Neural-network predictions for materials that may not exist (not simulated directly):

GaN(111)A [F4̄3m]/GaPO₄(0001) [P3₁21] stack / ML-r2SCAN+rVV10 (remark: this method failed a lab check) / work of separation 3.21 J/m²
Mg in Al at 450 K / ML-DFT (r2SCAN) / free energy of solute segregation to grain boundaries -0.34 eV
a-Zr₀.₈Er₀.₂O₁.₉ on top of GaN / ML-r2SCAN with hybrid band edges (remark: a learned potential made the glass; this method failed a lab check; 4f levels left out) / conduction-band offset (insulator minus the semiconductor) 1.37 eV
Ta₂Se₃(101̄) [P2₁/m]/Ti₂AlN(0001) [P6₃/mmc] stack / ML-r2SCAN+rVV10 (remark: this method failed a lab check) / work of separation 2.38 J/m²
orthorhombic Co₂Fe₂C₃O₁₁ [No. 44] / ML-r2SCAN+U and HSE06 / low-frequency dielectric constant 8.9
hexagonal Zn₃W (101̄0) surface [No. 194] / ML-DFT (r2SCAN) / energy of adsorption of OH (r²SCAN meta-GGA) -0.71 eV
monoclinic Be₂MgTe₃ (010) surface [No. 9] / an ML model of the study of adsorption in HSE06 (starting from r2SCAN's structures) / H adsorption energy (HSE06) 1.33 eV
Si0.75Ge0.15625Sn0.09375/Si on Ge(001) / ML-HSE06 with spin–orbit coupling (remark: this method failed a lab check) / conduction-band offset (second layer minus the first layer) -0.34 eV